# Neural-network predictions for known or invented materials (not calculations)

crystal	space group	theory	elastic stiffness constant C11 [GPa]
Sr2IrBi7	P-4m2	ML-r2SCAN	56
Lu2Hf2Cu2Si3Mo3	P4mm	ML-r2SCAN	243
ZrCrSi	Pnma	ML-r2SCAN	234
Sc3Ru7Si4	C2/m	ML-r2SCAN	290
CsLaCu6Sn2Pt	R-3m	ML-r2SCAN	121
Mn2Pd9Sn	P4/mmm	ML-r2SCAN	202
Zr10FeReC3N3	Pmmm	ML-r2SCAN	356
Sc2Ni2Rh4C	I4/mmm	ML-r2SCAN	334
Rb2Sb4O11	C2/m	ML-r2SCAN	133
Zr7WB16	P6/mmm	ML-r2SCAN	577
Ca3RuGa3	C2/m	ML-r2SCAN	76
V2SnAl	P4/mmm	ML-r2SCAN	147